monoclinic Zr3CoFe2O9 (space group C2/m) | ML-r2SCAN+U | largest sphere-integrated spin magnetic moment: 3.39 Bohr magnetons
orthorhombic Ca3Co6Cu2Pd6Pt3 (space group Pmmn) | ML-r2SCAN | mass density: 9.6 g/cc
monoclinic Na10Y4Sc6Sb2As3S30 (space group P21/c) | ML-r2SCAN shifted to the HSE06 gap | direct absorption onset at α = 1 μm⁻¹: 1.59 eV
amorphous Ca21.4Nb17.5O52.5N8.5 | ML-r2SCAN+rVV10 (remark: a learned potential made the glass) | average cation coordination: 5.79